A fitted model's guesses (not first-principles results):

non-crystalline (BaO)0.45(SiO2)0.41(ZnO)0.14 / ML-r2SCAN with HSE06's shift (remark: a learned potential made the glass; this method failed a lab check) / predicted Tauc gap: 5.1 eV
LaC2 on top of InP(110) / ML-r2SCAN with HSE06 band edges (remark: this method failed a lab check) / electron barrier: 0.1 eV